Estimates for ideal, clean interfaces

ML-estimated r²SCAN+rVV10 predicts that the Mo5Ge3 (100)/TiSi (110) interface has a separation work of 2.6 J m⁻².